Properties predicted by machine learning (not calculations)

We ran an ML model of a dielectric-dependent hybrid+SOC on the Ba0.5Pb0.5TiO3–PbSn0.5Ti0.5O3 heterointerface (substrate: SrTiO3(001)) (remark: this method failed a lab check) and found that its barrier height for holes going from Ba0.5Pb0.5TiO3 to PbSn0.5Ti0.5O3 is 0.12 eV.
When melt-quenched amorphous Al0.58Hf0.35Ti0.07O1.71 is calculated with ML-r²SCAN with HSE06's shift (remark: a learned potential made the glass; this method failed a lab check), the estimated Tauc band gap is 4.38 eV.
When the GaAs(110)/HfOs interface is calculated with ML-r2SCAN, the energy per unit interface area is 1.00 J/m².
When a-HfO2 covered by Ti3Hf, with 7 interfacial O atoms per nm² is calculated with ML-r2SCAN (remark: a learned potential made the glass; this method failed a lab check), the gate electrode EWF is 3.57 eV.
We ran ML-RPBE on the B3Hf3Sn2 (031) surface (Imma) and found that its energy of hydrogen adsorption with the revised Perdew–Burke–Ernzerhof (RPBE) functional is -0.50 eV.
When Mg4CdTe5 (P3m1) is calculated with ML-HSEsol, the electronic contribution to the dielectric constant is 5.34.
We ran ML-r2SCAN on Mo5PdPu6 (Immm) and found that its plasma frequency is 2.35 eV.
When Ca7Ge16Mn2O44Sr2Zn (C2/c) is calculated with ML-HSE06, the estimated bandgap energy is 2.65 eV.
When the (011) surface of Mg7VZn7Te17 (P-1) is calculated with ML-r2SCAN, the ionization potential is 5.33 eV.
When Ga8O8Pt (Fm-3m) is calculated with ML-HSE06, the estimated bandgap energy is 2.86 eV.
When CdSi3H8C3N10O2 (P21) is calculated with ML-r²SCAN+rVV10, the shear modulus G is 12.2 GPa.
We ran ML-HSE06 on the Ac2BaTe4 (211) surface (I-42d) (from the bulk band edges) and found that its ionization potential is 4.88 eV.
We ran ML-r²SCAN+rVV10 with HSE06 band edges on a cubic SrSe(100)/cubic ErAuSn(100) heterostructure (remark: 4f levels left out) and found that its barrier height for holes going from SrSe to ErAuSn is -2.66 eV.
When α-In2Se3 monolayer (tetrahedral In down) supported on TiC(100) is calculated with ML-r²SCAN+rVV10, the unrelaxed interfacial cleavage energy is 0.34 J/m².
When Mn3Pd12Pt (P4/mmm) is calculated with ML-r2SCAN, the plasma frequency is 4.79 eV.
When the GaIrScTi (102) surface (P4mm) is calculated with ML-r2SCAN, the surface energy per unit area is 1.57 J/m².
When LuAl3C3 (R-3) is calculated with ML-HSE06, the estimated bandgap energy is 1.03 eV.
When IrSn on H-terminated diamond(001) is calculated with ML-r²SCAN with HSE06 band edges (remark: this method failed a lab check), the electron barrier height is 4.91 eV.
When melt-quenched amorphous Ge0.14As0.12Te0.71Se0.03 is calculated with ML-r²SCAN with HSE06's shift (remark: a learned potential made the glass; this method failed a lab check), the estimated Tauc band gap is 0.65 eV.
When B8Cr12CuGe2V (Pm) is calculated with ML-r2SCAN, the heat of formation is -0.24 eV per atom.
When AsC3Sc6 (P21/m) is calculated with ML-r2SCAN, the estimated bandgap energy is 0.00 eV.
When a dilute Si impurity in lanthanum (P63/mmc) is calculated with ML-r2SCAN, the solution energy E_sol (elemental solute reference) is -1.04 eV.
We ran ML-r²SCAN+rVV10 on a dilute Mn impurity in orthorhombic arsenic and found that its solution energy E_sol (elemental solute reference) is 0.40 eV.
We ran ML-r²SCAN+rVV10 on melt-quenched amorphous B0.47Si0.4Zr0.13O1.765 (remark: a learned potential made the glass) and found that its E-modulus is 46.4 GPa.
We ran ML-r2SCAN on a-Al2O3 covered by crystalline Cu3Ni, with 2 interfacial O atoms per nm² (remark: a learned potential made the glass; this method failed a lab check) and found that its gate electrode EWF is 5.34 eV.
We ran ML-r²SCAN+rVV10 on C5FeSc2 (P63/mmc) and found that its heat of formation is -0.27 eV per atom.
We ran ML-r²SCAN+rVV10 on C4H14F5N2Er (Ibam) and found that its electron effective mass is 1.20 mₑ.
We ran ML-r2SCAN on crystalline ScAgN2 on amorphous Al2O3 with 2 O/nm² between them (remark: a learned potential made the glass; this method failed a lab check) and found that its gate electrode EWF is 4.24 eV.
When the Er2OS2 (101) surface (Pnma) is calculated with ML-r2SCAN, the surface energy per unit area is 0.81 J/m².
When amorphous SiO2/HfO2 with an oxide layer of 50% B and 50% W is calculated with ML-r2SCAN (remark: a learned potential made the glass; this method failed a lab check; the HfO2 is largely crystalline), the ΔV_th is -0.211 V.
We ran ML-r²SCAN+rVV10 on Au3BrCs2 (P-3m1) and found that its bulk modulus is 23.6 GPa.
When Fe2N2Ta (P-3) is calculated with ML-r²SCAN+rVV10, the estimated bandgap energy is 0.00 eV.